Neither calculated nor measured, every value below is a machine-learned model's estimate of what the named method would find. Some random noise has been added.

In this work, the relaxed interfacial work of separation for the ruthenium(0001)/magnesium gallate (001) junction incorporating 1.3e15 hydrogen atoms per square centimetre (remark: this method failed a lab check: a work of adhesion's change between two substrates) at the ML-predicted r²SCAN+rVV10 level is about 0.51 J m-2.
Based on ML-predicted r²SCAN, the interfacial segregation energy for one gallium atom in place of a host Si atom at an interface site in the Dy0.9Si0.1O1.55/SiGe(100) stack (remark: an idealized interface; a learned potential made the glass) is estimated at about 0.54 eV.
ML-predicted HSE pairing energy (isolated neutral defects minus neutral pair, positive if bound) for an adsorbed zirconium atom and one nickel atom adsorbed on the sheet in adjacent positions in the 1L molybdenum diselenide lattice: about 1.95 eV.
Property: relaxed film-substrate work of separation; system: lanthanum indate (100) covered first with 10.6 sulfur atoms per square nanometre and then with nickel(111) (remark: this method failed a lab check: a work of adhesion's change between two substrates); ML-predicted r²SCAN+rVV10 value: 0.31 J m-2.
As for an interface holding 3.4 atoms of aluminum per square nanometre between indium(101) and titanium monosilicide (210) (remark: not checked against measurements), the relaxed separation energy per unit area with ML-predicted r²SCAN comes out at about 1.27 J m-2.
Property: binding energy E_b (neutral defects, positive means attraction); system: the As vacancy adjacent to a S dopant on an As site in zincblende AlAs (F-43m); ML-predicted HSE value: 1.0 eV.
Within the ML-predicted r²SCAN approximation, the dopant segregation energy (positive if the dopant prefers the semiconductor interior to every interface site) for an interstitial boron atom at the interface of La5Si3 (relaxed from COD 1531377) on silicon(100) (remark: an idealized interface) takes the value -2.90 eV.
In ML-predicted HSE, the pair binding energy (> 0 is attractive) for neutral pair from neutral constituents associated with Au on Si's site next to interstitial Al in zinc-blende SiGe (F-43m, an ordered alloy) is 2.30 eV.
The ML-predicted HSE result for the association energy (neutral defects, energy cost of separating the pair) of the (Fe(Si) + B(i)) complex in zinc-blende GeSi (an ordered alloy) is 3.34 eV.
The short answer is that the ML-predicted HSE binding energy (positive if they attract) (between neutral defects) for an aluminum–titanium defect pair ($\mathrm{Al_{i}}$–$\mathrm{Ti_{i}}$) in gallium antimonide is 1.03 eV.
The relaxed work of adhesion for palladium(111) deposited over sulfur impurities at 1.1e15 cm⁻² on C-terminated tungsten carbide (0001) (remark: this method has passed no lab check, and failed one on pairs that react), according to ML-predicted r²SCAN+rVV10, is 1.3 J m-2.
Our ML-predicted HSE estimate of the capture energy (drop in energy on adding one neutral interstitial to the neutral cluster) for the vacancy-dopant cluster Sn2V in Ge with one fluorine atom in an interstitial position attached is 2.0 eV.
For an extra gold atom between lattice sites at the interface between alpha-FeSi2 and silicon(100) (remark: an idealized interface), the ML-predicted r²SCAN interface segregation energy (lowest-energy interface site minus semiconductor bulk site) is about -2.4 eV.
Applied to a vacancy with two Te and one Be on neighbouring lattice sites in diamond cubic Si (Fd-3m), ML-predicted HSE gives the cluster binding energy (isolated neutral vacancy and dopants minus the neutral cluster) as 7.62 eV.
The predicted work of separation for the tantalum(110)/pentatitanium trisilicide (10-10) junction incorporating 13.2 atoms/nm² of oxygen (remark: not checked against measurements), using ML-predicted r²SCAN, is 1.8 J m-2.
This section concerns a Hf–Ta defect pair (Hf(W)–Ta(W)) in tungstenite (tungsten disulphide) (P6_3/mmc), whose binding energy (positive if they attract) (between neutral defects) in ML-predicted HSE is 0.42 eV.
The table lists the ML-predicted HSE complex binding energy (positive = bound) for neutral defects for the N_O–Nb_Zr center in zirconium(IV) silicate (I4₁/amd) as 4.34 eV.
For the sequential binding energy (energy with which the preformed neutral cluster holds one further neutral interstitial) for the chromium interstitial held at a dopant-vacancy complex of composition SbV in germanium (Ge), the ML-predicted HSE value is 2.93 eV.
